AgNbS$_2$O$_8$ (R$\bar{3}$, #148)
functional: ML-r2SCAN+U and HSE06
total (electronic + ionic) dielectric constant: 14.0

PbSr$_2$Si$_3$O$_9$ (P$\bar{1}$, #2)
functional: ML-r²SCAN
total (electronic + ionic) dielectric constant: 9.7